* amorphous silicon boron oxynitride (Si0.93B0.07O1.454N0.341): ML-r2SCAN+rVV10 (remark: a learned potential made the glass) density 2.3 g/cm³
* orthorhombic yttrium scandate (space group No. 73), Zr(Sc): ML-HSE06 (remark: further charges may be stable) transition level above valence band (0/-1) 5.1 eV
* BL Ga2S5: ML-r2SCAN+rVV10 (remark: this method failed a lab check) work of separation 0.29 J/m²
* amorphous Fe–Mg–Ta (73 at.% Fe, 16 at.% Mg and 11 at.% Ta): ML-r2SCAN (remark: a learned potential made the glass) formation energy 0.2 eV/atom
* (10-11)-oriented rhombohedral sodium ferrite surface (space group No. 155): an ML model of the study of adsorption in HSE06+D4 (starting from r2SCAN's structures) adsorption energy of H by HSE06+D4 -0.9 eV
* triclinic sodium ditungstate (space group No. 2): ML-r2SCAN+rVV10 hole mass 7 m_e
* Nb (space group Im-3m), dilute Mn solute: ML-r2SCAN heat of solution from its element 0.2 eV
* triclinic KTi2V3O9 (space group No. 1): ML-r2SCAN+U bulk modulus 142 GPa